Task: estimate the ML-r2SCAN+rVV10 result for P-6m2 MoP(10-11) on Fd-3m Si(111) (remark: this method failed a lab check).
Answer: interface separation energy 2.99 J m-2

Task: estimate the ML-r2SCAN+rVV10 result for an Ag(111)/TiC(100) stack (remark: this method failed a lab check).
Answer: interface separation energy 1.71 J m-2

Task: estimate the ML-r2SCAN+rVV10 result for Fm-3m CaTe(100) on P21/m HfSe3(001) (remark: this method failed a lab check).
Answer: interface separation energy 0.30 J m-2

Q: What does ML-r2SCAN+rVV10 give for an Ag3PS4(010)/WS2(0001) stack (remark: this method failed a lab check)?
A: The interface separation energy is 0.29 J m-2.